* PtCrRhO6 (space group P-31c): ML-DFT (r2SCAN) (remark: without LO-TO splitting) ω_max(Γ) 659 cm⁻¹
* P-31m Ta2N(10-10)/Pmc21 ScAlN2(110) [wurtzite (10-10)]: ML-r2SCAN+rVV10 with HSE06 band edges (remark: this method failed a lab check) ΦBn 1.62 eV
* La2TeO6 (space group P212121, no. 19), (001)-oriented surface, from the bulk band edges: ML-DFT (r2SCAN) ionisation energy 5.69 eV
* Rh2Si (space group Pnma, no. 62), (112)-oriented surface: ML-DFT (r2SCAN) E_vac − EF 4.83 eV
* TiAgKCl6 (space group C2, no. 5): ML-r2SCAN+rVV10 CBM effective mass 8.3 m₀
* BaBrO3 (space group P21/c, no. 14): ML-r2SCAN+rVV10 CBM effective mass 4.0 m₀
* Cu6Zr3LiGe6C6 (space group P3m1, no. 156), (11-20)-oriented surface: ML-DFT (r2SCAN) E_vac − EF 4.19 eV
* PdNiLa2Sb2 (space group P-6m2, no. 187): ML-DFT (r2SCAN) ΔHf -1.11 eV/atom
* amorphous Si47Al44B6P3 oxide: ML-r2SCAN+rVV10 (remark: a learned potential made the glass) per-atom formation energy -2.99 eV/atom
* ScLaS3 (space group Pnma, no. 62), temperature: 300: ML-DFT (r2SCAN) directionally averaged lattice thermal conductivity κl at 300 K for a monoisotopic composition (Peierls–Boltzmann equation, r2SCAN) 2.45 W m⁻¹ K⁻¹
* C10H12N2O2 (space group R-3), B on C's site: ML-r2SCAN with HSE06 band edges (remark: further charges may be stable) (0/+) thermodynamic transition level above the valence band edge 0.71 eV
* TiNiAl2 (space group Fm-3m): ML-DFT (r2SCAN) B0 141 GPa
* Tl14Nb28Si3C34 (space group P4/mmm, no. 123): ML-r2SCAN+rVV10 shear modulus G 64 GPa
* AgPt5 (space group Pmmn, no. 59): ML-r2SCAN, quasi-harmonic to first order mean linear thermal expansion coefficient at 300 K from r2SCAN 10.5 ppm/°C
* Cu4SrBaSi2 (space group P-6m2, no. 187): ML-DFT (r2SCAN) shear modulus G 31.1 GPa
* SiBO2N (space group Ima2, no. 46): ML-DFT (r2SCAN) static dielectric constant ε0 4.49
* 1L-α-In2Se3 (tetrahedral In down) contacted by Mo(110): ML-r2SCAN+rVV10 work of adhesion W_adh for rigid separation 5.17 J/m²
* Mg (space group P63/mmc, no. 194), dilute Re solute: ML-DFT (r2SCAN) enthalpy of dissolution of the solute from its elemental form 1.37 eV
* P21/c LaVO4(001) on I41/amd Sn(100): ML-r2SCAN+rVV10 (remark: this method failed a lab check) work of separation 0.57 J/m²
* NiFeCrO4 (space group Imma), (101) surface, from the bulk band edges: ML-hybrid DFT (HSE06) ionisation energy 4.99 eV
* 1L-MoSSe (S side down) contacted by Au(110): ML-r2SCAN+rVV10 work of adhesion W_adh for rigid separation 0.83 J/m²
* 1L-SnS contacted by Ta(111): ML-r2SCAN+rVV10 work of adhesion W_adh for rigid separation 5.29 J/m²
* PdSn3/Si(111) Schottky junction: ML-DFT (r2SCAN) interfacial energy per unit area (γ_int) 0.55 J/m²
* La23FeAl72 (space group P-6m2): ML-DFT (r2SCAN) ΔHf -0.43 eV/atom
* Fm-3m BaSe(100) on Pm-3m Ca3BiN(110): ML-r2SCAN+rVV10 with HSE06 band edges hole barrier from the film into the substrate -2.90 eV
* Ru2MgLu3 (space group P-42m, no. 111): ML-DFT (r2SCAN) ΔHf -0.37 eV/atom
* Ga2BeSiN4 (space group Pna21, no. 33): ML-DFT (r2SCAN) shear modulus G 142 GPa
* MoSnO4 (space group P213, no. 198), (100)-oriented surface: ML-DFT (r2SCAN) surface energy γ 0.23 J/m²
* Cu6Co2SrBa3O4 (space group P4/nmm, no. 129): ML-hybrid DFT (HSE06) predicted E_gap 0.00 eV
* SnO2(101) covered by In(101): ML-r2SCAN+rVV10 with HSE06 band edges ΦBn -0.29 eV
* P4/mmm TiAl(110) deposited on P6/mmm LiPd5(10-10): ML-r2SCAN+rVV10 (remark: this method failed a lab check) work of separation 4.90 J/m²
* CoOs/a-HfSiO4: ML-DFT (r2SCAN) (remark: a learned potential made the glass) work of adhesion Wad for rigid separation 1.17 J/m²